Estimated by a model fitted to DFT

Calculations on the Al_Si-V_Si complex in alpha-quartz SiO2 with estimated HSE06 yield a binding energy of the complex formed via Al_Si(-1) + v_Si(0) → Al_Si–v_Si(-1) of 0.98 eV.
With surrogate HSE06, we obtain for Ca at a site normally held by Hf immediately neighbouring N at an interstitial site in m-HfO2 a binding energy of the pair in charge state +1 of 2.37 eV.
With ML-predicted HSE06, we obtain for a single N vacancy adjacent to a single Ni interstitial in wurtzite AlN an energy released by the reaction v_N(-1) + Ni_i(0) → v_N–Ni_i(-1) of 2.05 eV.
With surrogate HSE06, we obtain for an extra Fe atom between lattice sites in the first coordination shell of interstitial Fe in monoclinic ZrO2 [P21/c] a binding energy, neutral complex from neutral partners of 0.42 eV.
Calculations on a fluorine interstitial beside a Cu_Si substitution in silicon with estimated HSE06 yield a binding energy of the -1 complex of 1.5 eV.
Calculations on F at a site normally held by C directly beside Ni on the C sublattice in 4H-SiC [P63mc] with surrogate HSE06 yield a complex binding energy for total charge +3 of 0.92 eV.
With surrogate HSE06, we obtain for an extra N atom between lattice sites and P occupying one Se site side by side in bulk 2H-WSe2 a binding energy for P_Se(-1) + N_i(+1) → P_Se–N_i(0) of 1.23 eV.
Calculations on migration of interstitial Ru in BAs [F-43m] (zinc-blende, charge +1) with ML-estimated HSE06 yield a diffusion barrier of 2.04 eV.
With ML-estimated HSE06, we obtain for As on the In sublattice immediately neighbouring S occupying one P site in zinc-blende InP [F-43m] a complex binding energy for total charge +1 of 0.71 eV.
With estimated HSE06, we obtain for the nearest-neighbour pair of a single N vacancy and a single Li interstitial in wurtzite GaN (remark: shallow levels aren't counted) a position of the +1/0 level above the VBM of 2.41 eV.
With ML-predicted HSE06, we obtain for the Ge_Mo substitutional defect in the first coordination shell of the Te_S substitutional defect in 2H-MoS2 [P63/mmc] (remark: shallow levels aren't counted) a position of the -1/-2 level above the VBM of 0.84 eV.
With surrogate r2SCAN, we obtain for Fe atom at an interstitial site carrying total charge 0 in diamond a migration barrier of 1.66 eV.
With ML-estimated HSE06, we obtain for the Cl_O-V_Ti pair in anatase TiO2 (remark: shallow levels aren't counted) a transition level for -1/-3 relative to the VBM of 1.94 eV.
With ML-predicted HSE06, we obtain for Cu on the Ga site next to a C atom at an interstitial site in monoclinic Ga2O3 (remark: shallow levels aren't counted) a transition level above valence band (+2/+1) of 1.01 eV.
With ML-HSE06, we obtain for S on Ge's site next to Se on Ge's site in diamond-cubic Ge (remark: shallow levels aren't counted) a E(+2/0) − E_VBM of 0.66 eV.
Calculations on the -3 state of Mn_Y + V_Y complex in bixbyite Y2O3 with ML-estimated HSE06 yield an activation energy for migration of 2.34 eV.
Calculations on the Sr-on-La substitution immediately neighbouring Nb substituting for Al in rhombohedral LaAlO3 [R-3c] with ML-estimated HSE06 yield a binding energy with pair and constituents neutral of 4.46 eV.
Calculations on the nearest-neighbour configuration of the As-on-O substitution and the Zn_Al substitutional defect in α-Al2O3 with surrogate HSE06 (remark: shallow levels aren't counted) yield a thermodynamic charge transition level (+2/+1) from the valence band of 2.19 eV.
Calculations on interstitial Cl beside a Zn atom occupying a Hf site in HfSiO4 [I41/amd] with surrogate HSE06 (remark: shallow levels aren't counted) yield a transition level for 0/-1 relative to the VBM of 1.57 eV.
With estimated r2SCAN, we obtain for Zn-site La with an adjacent Zn vacancy in charge state -1 in ZnO (wurtzite) a migration energy of 1.59 eV.
With ML-estimated HSE06, we obtain for Co on Ge's site next to interstitial O in zinc-blende SiGe [F-43m] (an ordered alloy) (remark: shallow levels aren't counted) a charge transition level (+1/0) below the conduction band minimum of 0.89 eV.
With surrogate HSE06, we obtain for the 0 state of mobile interstitial Ni in In2O3 (bixbyite) a migration barrier of 0.99 eV.
With ML-estimated HSE06, we obtain for C on O's site next to interstitial Cl in rutile GeO2 a binding energy (positive if they attract) (Fermi level at the conduction band's bottom) of 1.38 eV.
Calculations on Fe on Be's site next to interstitial H in wurtzite BeO with surrogate HSE06 yield a complex binding energy with E_F at the valence band's top of -1.42 eV.
With estimated HSE06, we obtain for a complex of substitutional Ga on the As sublattice and interstitial Fe in zinc-blende GaAs (remark: shallow levels aren't counted) a +1/0 charge-state transition energy above the VBM of 0.16 eV.
Calculations on Be on the Sn site paired with a H_i interstitial in litharge-type SnO with ML-estimated HSE06 (remark: shallow levels aren't counted) yield a thermodynamic 0/-1 level above the valence band of 0.16 eV.
With surrogate r2SCAN, we obtain for substitutional S on the O sublattice diffusing with a O vacancy with charge 0 in rutile SnO2 a migration enthalpy of 3.08 eV.
Calculations on interstitial Sn diffusion in Cu2O [Pn-3m] (cuprite, charge +2) with estimated r2SCAN yield a migration barrier of 0.76 eV.
Calculations on a defect pair of a vanadium interstitial and a rhenium substitutional on lanthanum in hexagonal La$_2$O$_3$ [No. 164] with ML-estimated HSE06 (remark: shallow levels aren't counted) yield a transition level above valence band (0/-1) of 4.22 eV.
With estimated HSE06, we obtain for the La_Zn substitutional defect as a nearest neighbour of substitutional Hf on the In site in InGaZnO4 [P2/m] (an ordered alloy) a binding energy of the +2 complex of -0.08 eV.
Calculations on the Pt interstitial in the +1 charge state in MgO (rock-salt) with ML-estimated HSE06 yield a migration barrier of 0.71 eV.